These calculated values have been blurred a little, so none is exact

m-hafnium(IV) oxide, In-Cu pair (In_Hf–Cu_i)
functional: approximate DFT-HSE06
pairing energy (isolated defects minus complex) for neutral pair from neutral constituents: 4.78 eV